Approximate values from a learned model for known or invented materials (not first-principles results).

[ML-r2SCAN] VPt/amorphous Al2O3 interface (remark: a learned potential made the glass; this method failed a lab check): effective work function = 4.52 eV
[ML-r2SCAN] crystalline MoPb/amorphous HfO2 interface, with 7 interfacial O atoms per nm² (remark: a learned potential made the glass; this method failed a lab check): effective work function = 4.69 eV
[ML-r2SCAN] Ba3La/amorphous Al2O3 interface, with 7 interfacial O atoms per nm² (remark: a learned potential made the glass; this method failed a lab check): effective work function = 3.17 eV
[ML-r2SCAN] crystalline NbTiN2/amorphous HfSiO4 interface (remark: a learned potential made the glass; this method failed a lab check): effective work function = 3.94 eV
[ML-r2SCAN] MgRu/amorphous Al2O3 interface, with 2 interfacial O atoms per nm² (remark: a learned potential made the glass; this method failed a lab check): effective work function = 3.50 eV
[ML-r2SCAN] crystalline WNiC2/amorphous ZrO2 interface, with 2 interfacial O atoms per nm² (remark: a learned potential made the glass; this method failed a lab check): effective work function = 4.40 eV
[ML-r2SCAN] crystalline W3Os/amorphous ZrO2 interface (remark: a learned potential made the glass; this method failed a lab check): effective work function = 4.17 eV
[ML-r2SCAN] W3Ta/amorphous SiO2 interface (remark: a learned potential made the glass; this method failed a lab check): effective work function = 4.11 eV
[ML-r2SCAN] Sn3Tc on amorphous Al2O3 (remark: a learned potential made the glass; this method failed a lab check): effective work function = 4.22 eV
[ML-r2SCAN] crystalline TiAlC2/amorphous ZrO2 interface, with 7 interfacial O atoms per nm² (remark: a learned potential made the glass; this method failed a lab check): effective work function = 4.32 eV
[ML-r2SCAN] Be/amorphous HfSiO4 interface, with 4.5 interfacial O atoms per nm² (remark: a learned potential made the glass; this method failed a lab check): effective work function = 3.87 eV
[ML-r2SCAN] Ga3Y/amorphous SiO2 interface (remark: a learned potential made the glass; this method failed a lab check): effective work function = 3.74 eV
[ML-r2SCAN] crystalline Zn3TiN4/amorphous HfSiO4 interface, with 7 interfacial O atoms per nm² (remark: a learned potential made the glass; this method failed a lab check): effective work function = 5.24 eV
[ML-r2SCAN] Re3W/amorphous Al2O3 interface (remark: a learned potential made the glass; this method failed a lab check): effective work function = 4.21 eV
[ML-r2SCAN] NbAg/amorphous HfO2 interface (remark: a learned potential made the glass; this method failed a lab check): effective work function = 3.85 eV
[ML-r2SCAN] AlRe/amorphous HfO2 interface (remark: a learned potential made the glass; this method failed a lab check): effective work function = 3.65 eV
[ML-r2SCAN] MnSi3/amorphous ZrO2 interface (remark: a learned potential made the glass; this method failed a lab check): effective work function = 3.90 eV
[ML-r2SCAN] Bi3Ta/amorphous SiO2 interface (remark: a learned potential made the glass; this method failed a lab check): effective work function = 4.11 eV
[ML-r2SCAN] LaTl on amorphous SiO2 (remark: a learned potential made the glass; this method failed a lab check): effective work function = 3.22 eV
[ML-r2SCAN] crystalline La3Ag/amorphous ZrO2 interface (remark: a learned potential made the glass; this method failed a lab check): effective work function = 3.53 eV
[ML-r2SCAN] crystalline Ta3HfN4/amorphous HfO2 interface, with 4.5 interfacial O atoms per nm² (remark: a learned potential made the glass; this method failed a lab check): effective work function = 4.46 eV
[ML-r2SCAN] Y3Ti/amorphous Al2O3 interface (remark: a learned potential made the glass; this method failed a lab check): effective work function = 3.40 eV
[ML-r2SCAN] W3Fe on amorphous SiO2 (remark: a learned potential made the glass; this method failed a lab check): effective work function = 4.22 eV
[ML-r2SCAN] ZnPt/amorphous HfO2 interface (remark: a learned potential made the glass; this method failed a lab check): effective work function = 4.29 eV